Formula & Space group & Case & Functional & Remark & Result \\
\hline
La3ZrC19 & P4/mmm & neutral La vacancy, La-rich & ML-r2SCAN & - & formation energy 2.64 eV \\
Ti$_{4}$Y$_{3}$LaO$_{12}$ & Pm & vacancy-mediated oxygen self-diffusion, ion charge: -2, path: the easiest & ML-HSE06 on a learned potential's paths & - & migration barrier 1.07 eV \\
In$_{2}$CdP$_{2}$Te & Imm2 & - & ML-r2SCAN & - & bulk modulus 56 GPa \\
SnZnRu$_{4}$Ni$_{2}$ & I4$_{1}$/amd & (001)-oriented surface & ML-r2SCAN & - & work function 4.37 eV \\
Ti3Ge & I4/mmm & (314) surface & ML-r2SCAN & - & adsorption energy of NH3 by r2SCAN -1.39 eV \\
Li2VO3 & Cmcm & - & ML-r2SCAN+U & without LO-TO splitting & highest zone-center phonon frequency 858 cm⁻¹ \\
LiInO2 & R-3m & Cl on O's site & ML-r2SCAN with HSE06 band edges & further charges may be stable & transition level above valence band (+1/0) 3.75 eV \\
NiCa$_{3}$Si$_{3}$ & C2/m & vacancy-mediated nickel self-diffusion, path: the easiest & ML-r2SCAN on a learned potential's paths & - & migration barrier 1.68 eV \\
TiAc$_{2}$N$_{3}$H & Immm & - & ML-HSE06 with spin-orbit coupling where it matters, averaged at 300 K, over all directions & - & mean hole mass in HSE06 0.53 mₑ \\
ZrSr$_{2}$O$_{4}$ & P4$_{2}$/ncm & neutral point defect V$_\text{O}$, oxygen chemical potential at its upper limit & ML-r2SCAN & - & formation energy 6.61 eV \\
PbRb$_{2}$Se$_{3}$ & C2/m & point defect V$_\text{Se}$ & ML-r2SCAN+rVV10 with HSE06 band edges & further charges may be stable & transition level above valence band (0/-1) 1.50 eV \\
hafnium tungstate & C2/m & (001)-oriented surface & ML-r2SCAN & - & ionization potential 9.23 eV \\